Estimates, from a fitted model

For each compound: ML-estimated volume per atom [Å³ per atom]; ML-estimated melting point [kelvin]; ML-estimated modulus of compression [gigapascals]; ML-estimated formation enthalpy [eV/atom]
Ni0.8Cu0.2 | 11.04 1521 170 -0.02
Bi0.2La4.8C2Br9 (Pnma) | 30.0 1201 32 -1.92
La0.95Nd0.05NiPO | 16.56 1722 110 -2.12
In9Tl2O11 | 16.63 1262 80 -1.53
CuCo2AsVO8 | 11.90 1305 80 -1.58
H13NClO9 | 9.27 365 18 -0.71
PdNb3RbCl9 | 23.6 864 27 -1.53
Cl1.94MgO8Ta0.06 | 13.55 536 27 -0.61
Co4Nd2Ca2O11 | 10.85 1796 150 -2.39
ZrFe4Ge2 | 13.77 1604 140 -0.36
Ga2Ca3O6 | 12.82 1829 130 -2.84
CdCs3Cl5 | 35.1 852 14 -2.04
GdRhSi | 18.31 1893 120 -1.05
RbGa2AgTe4 | 32.5 934 22 -0.57
Nd3FeNi4O10 | 11.69 1857 160 -2.38
Ti2ZrGe4 | 16.74 1691 130 -0.68